# Learned estimates of DFT results for materials that may not exist

We ran ML-r2SCAN on Mg₂ZrS₄ (space group No. 91) and found that its electron effective mass is 0.75 m0.
When Ba₂Cd(BO₃)₂ (space group No. 12) is calculated with ML-r2SCAN, the electron effective mass is 0.51 m0.
When Bi₃InSe₆ (space group No. 36) is calculated with ML-HSE06 with spin-orbit coupling where it matters, over all directions, the electron effective mass is 0.31 m0.
We ran ML-r2SCAN+rVV10 on Ba₂C₂Te (space group No. 225) and found that its electron effective mass is 0.55 m0.
We ran ML-r2SCAN+rVV10 on SnGeS₂ (space group No. 6) and found that its electron effective mass is 0.30 m0.
When Ti2Al2FeO8 (space group P212121) is calculated with ML-r2SCAN+U, the electron effective mass is 8.3 m0.
When C₁₁H₁₈BNS₅ (space group No. 4) is calculated with ML-r2SCAN+rVV10, the electron effective mass is 6.0 m0.
When AuIr(SO₄)₂ (space group No. 2) is calculated with ML-r2SCAN, the electron effective mass is 2.26 m0.